Y₂C/AlGaSb₂(001) by ML-r2SCAN with HSE06 band edges (remark: this method failed a lab check) => Schottky barrier height for electrons 0.1 eV
K on Ge(110) by ML-r2SCAN with HSE06 band edges (remark: this method failed a lab check) => Schottky barrier height for electrons 0.7 eV
Nb₃Ga/Si(111) by ML-r2SCAN with HSE06 band edges (remark: this method failed a lab check) => Schottky barrier height for electrons 0.3 eV
BePd/ZnO(0001̄) by ML-r2SCAN with HSE06 band edges (remark: this method failed a lab check) => Schottky barrier height for electrons 0.3 eV
Zr₃Ga₂/O-terminated diamond(111) by ML-r2SCAN with HSE06 band edges (remark: this method failed a lab check) => Schottky barrier height for electrons 3.7 eV
Zr₂Pd/Si(001), with interfacial Se by ML-r2SCAN with HSE06 band edges (remark: this method failed a lab check) => Schottky barrier height for electrons 0.3 eV
Rh3Se8 on Ge(001) by ML-r2SCAN with HSE06 band edges (remark: this method failed a lab check) => Schottky barrier height for electrons 0.5 eV
TaGe₂/6H-SiC(0001) by ML-r2SCAN with HSE06 band edges (remark: this method failed a lab check) => Schottky barrier height for electrons 1.1 eV
TiRe/β-Ga₂O₃(2̄01) by ML-r2SCAN with HSE06 band edges (remark: this method failed a lab check) => Schottky barrier height for electrons -0.3 eV
Ni₂In₃/c-BN(110) by ML-r2SCAN with HSE06 band edges (remark: this method failed a lab check) => Schottky barrier height for electrons 2.4 eV
Ta₂Si/ZnS(001) by ML-r2SCAN with HSE06 band edges (remark: this method failed a lab check) => Schottky barrier height for electrons 1.1 eV
Zr3Co on 4H-SiC(000-1) by ML-r2SCAN with HSE06 band edges (remark: this method failed a lab check) => Schottky barrier height for electrons 1.3 eV
YRh₅/ZnS(110) by ML-r2SCAN with HSE06 band edges (remark: this method failed a lab check) => Schottky barrier height for electrons 1.2 eV
AuPb₂/SiGe(110) by ML-r2SCAN with HSE06 band edges (remark: this method failed a lab check) => Schottky barrier height for electrons 0.8 eV
YIr₂/GaP(001) by ML-r2SCAN with HSE06 band edges (remark: this method failed a lab check) => Schottky barrier height for electrons 1.0 eV
Ti₃Cu₄/c-BN(001) by ML-r2SCAN with HSE06 band edges (remark: this method failed a lab check) => Schottky barrier height for electrons 3.1 eV
Ti₃Ga/ZnO(101̄0) by ML-r2SCAN with HSE06 band edges (remark: this method failed a lab check) => Schottky barrier height for electrons -0.3 eV
Cu2Sb on Ge(110) by ML-r2SCAN with HSE06 band edges (remark: this method failed a lab check) => Schottky barrier height for electrons 0.6 eV
NbCrN/ZnSe(110) by ML-r2SCAN with HSE06 band edges (remark: this method failed a lab check) => Schottky barrier height for electrons 0.8 eV
PtSn₄/O-terminated diamond(001) by ML-r2SCAN with HSE06 band edges (remark: this method failed a lab check) => Schottky barrier height for electrons 3.4 eV
Ir2Si on Ge(111) by ML-r2SCAN with HSE06 band edges (remark: this method failed a lab check) => Schottky barrier height for electrons 0.7 eV
NiZn/CdSe(0001) by ML-r2SCAN with HSE06 band edges (remark: this method failed a lab check) => Schottky barrier height for electrons -0.2 eV
Hf₅Ga₃/β-Ga₂O₃(001) by ML-r2SCAN with HSE06 band edges (remark: this method failed a lab check) => Schottky barrier height for electrons -0.1 eV
Ta/ZnO(0001) by ML-r2SCAN with HSE06 band edges (remark: this method failed a lab check) => Schottky barrier height for electrons -0.5 eV